Machine-learning estimates, not calculations

{"compound": "2H-aluminum nitride", "system": "nearest-neighbor C_N–N_i pair", "method": "ML-predicted HSE06", "remark": "shallow levels aren't counted", "double donor level (+2/+1) above E_v [eV]": 1.57}
{"compound": "monoclinic HfO2", "space_group": "P21/c", "system": "Cd on Hf's site next to Ti on Hf's site", "method": "ML-estimated HSE06", "remark": "shallow levels aren't counted", "donor level (+1/0) above E_v [eV]": 0.37}
{"compound": "monoclinic ZrO2", "space_group": "P21/c", "system": "C on O's site next to In on Zr's site", "method": "ML-predicted HSE06", "remark": "shallow levels aren't counted", "transition level (+5/+3) above E_v [eV]": 2.55}
{"compound": "4H-silicon carbide", "space_group": "P63mc, No. 186", "system": "nearest-neighbor H_C–Sn_C pair", "method": "ML-HSE06", "remark": "shallow levels aren't counted", "double donor level (+2/+1) above E_v [eV]": 0.33}
{"compound": "ordered Hf0.5Zr0.5O2", "space_group": "Pc, No. 7", "system": "nearest-neighbor Be_Hf–Be_Hf pair, ordered arrangement of the alloy atoms", "method": "surrogate HSE06", "remark": "shallow levels aren't counted", "transition level (-2/-4) above E_v [eV]": 2.02}
{"compound": "c-silicon", "system": "nearest-neighbor Bi_Si–Mn_i pair", "method": "ML-HSE06", "remark": "shallow levels aren't counted", "double donor level (+2/+1) above E_v [eV]": 0.63}
{"compound": "α-gallium nitride", "system": "nearest-neighbor P_Ga–Sb_Ga pair", "method": "surrogate HSE06", "remark": "shallow levels aren't counted", "double donor level (+2/+1) above E_v [eV]": 3.16}